Neural-network predictions for possibly hypothetical materials (not first-principles results):

At the ML-r2SCAN+rVV10 level, the Cr₃C₂ (001)/ScVO₄ (100) interface (remark: this method failed a lab check) shows a work of separation (WoS) of 2.0 J/m^2.

According to ML-r2SCAN with HSE06 band edges, an Oᵢ center in Ca₂Ga₂O₅ (calcium gallium oxide) (space group Ima2, orthorhombic) (remark: further charges may be stable) has a (0/−1) level relative to the valence band maximum of 1.4 eV.

According to ML-r2SCAN+rVV10, V₂Fe₃Ge₂AsW (space group F4̄3m, cubic) has an enthalpy of formation of -0.1 eV atom⁻¹.

According to ML-r2SCAN on a learned potential's paths, Dy migration by the vacancy mechanism in DyGaO3 (space group Fddd) (charge: 3, path: the easiest) has a migration energy ΔE_m of 2.9 eV.

At the ML-HSE06+SOC level, the junction between InAlAs (In fraction 0.25) and In₀.₂₅Al₀.₇₅As₀.₂₅Sb₀.₇₅ (substrate: InP(001)) (remark: this method failed a lab check) shows a valence band discontinuity ΔE_v (positive if higher in In₀.₂₅Al₀.₇₅As) of -0.8 eV.

According to an ML model of a dielectric-dependent hybrid+SOC, the junction between β-(Al₀.₇₅Ga₀.₂₅)₂O₃ and β-Al₀.₅In₀.₂₅Ga₁.₂₅O₃ (substrate: β-Al₁.₂₅Ga₀.₇₅O₃(2̄01)) (remark: this method failed a lab check) has a valence band discontinuity ΔE_v (positive if higher in β-Al₁.₅Ga₀.₅O₃) of -0.6 eV.

According to ML-r²SCAN, Li₂La₂Al₅Au intermetallic (space group P6₃/mmc, hexagonal) has a bulk resistivity at room temperature of 56 micro-ohm cm.

At the ML-r2SCAN+rVV10 with HSE06 band edges level, Fm-3m LaSe(100) on Immm K2PtS2(011) (remark: this method failed a lab check) shows a Schottky barrier height for electrons of 0.3 eV.

At the ML-r²SCAN level, NiCuSi₂ (nickel copper silicide) (space group P6₃mc, hexagonal) shows a plasma energy ħω_p of 5.9 eV.

At the ML-r²SCAN level, the TiCu/β-Ga₂O₃ (001) interface shows an interface energy per unit area of -2.9 J/m^2.

According to ML-r2SCAN with HSE06 band edges, the Sc₅Si₃/O-terminated diamond (001) interface (remark: this method failed a lab check) has a Schottky barrier height for electrons of 3.2 eV.

According to ML-r2SCAN+rVV10, Ba₂NiRhBi₄ intermetallic (space group Amm2, orthorhombic) has an incompressibility of 55 GPa.

At the ML-r2SCAN+U level, SrGeRuO₅ (space group Pm, monoclinic) shows an effective mass of electrons of 3 m0.

According to an ML model of a dielectric-dependent hybrid+SOC, the junction between Sr₀.₅Pb₀.₅HfO₃ and NaNb₀.₅Sb₀.₅O₃ (substrate: Ba₀.₅Pb₀.₅Hf₀.₇₅Sn₀.₂₅O₃(001)) (remark: this method failed a lab check) has a valence band discontinuity ΔE_v (positive if higher in Sr₀.₅Pb₀.₅HfO₃) of 0.8 eV.

According to ML-HSE, Ga vacancy in AlIn3Ga4Te12 (space group Pnnm) (remark: further charges may be stable) has a (+1/0) level relative to the valence band maximum of 0.3 eV.

According to ML-r²SCAN, the (21̄1̄2) facet of SrIn₂O₄ (strontium indium oxide) (space group P3₁12, trigonal) has a surface formation energy of 1.0 J/m^2.

According to ML-r²SCAN, the (10-10) surface of PdZr4N3 (space group P63/mmc) has an electron work function of 3.1 eV.

According to ML-r²SCAN, La₂TlSn₃Hg₅Pd₅ (space group P4̄m2, tetragonal) has a predicted E_gap of 0.0 eV.

According to ML-r²SCAN, MgBe₃O₄ (magnesium beryllium oxide) (space group P6₃mc, hexagonal) (remark: without LO-TO splitting) has a highest phonon wavenumber at q = 0 (without LO–TO splitting) of 909 1/cm.

At the ML-r2SCAN+rVV10 level, melt-quenched amorphous Si–Al–O–N (30.3 at.% Si, 12.4 at.% Al, 13.8 at.% O and 43.6 at.% N) (remark: a learned potential made the glass) shows an E-modulus of 217 GPa.

At the ML-RPBE level, the (210) surface of Gd3GaIn (space group Fm-3m) shows a DFT-RPBE adsorption energy E_ads of N of -2.0 eV.

At the ML-r²SCAN level, Pd and Mg on each other's sites in Mg₂Pd₄Ag₃ intermetallic (space group P6/mmm, hexagonal) (charge: 0) shows an energy cost of swapping two nearby atoms of 1.1 eV.

At the ML-r²SCAN level, La₅Cu₆O₄S₇ (space group Imma, orthorhombic) shows an incompressibility of 88 GPa.

According to ML-r²SCAN, Mg₂Ga₂O₅ (magnesium gallium oxide) (space group Pbcm, orthorhombic) has a predicted E_gap of 3.3 eV.